SnFe4In2    ML-estimated formation enthalpy    -0.10 eV/atom
Hg3KTe2I3    ML-estimated electronic permittivity    7.0
Ba1.9Sr0.1HgS5 (Pnma, orthorhombic)    ML-estimated energy gap    2.41 eV
Hg5Ga2CdTe9    ML-estimated energy gap    1.10 eV
K7NbP4    ML-estimated energy gap    1.30 eV
KH2NSO3    ML-estimated characteristic Debye temperature    310 kelvins
YTeSe    ML-estimated energy gap    0.51 eV
Ca2GeSb2    ML-estimated thermal conductivity    1.20 W m⁻¹ K⁻¹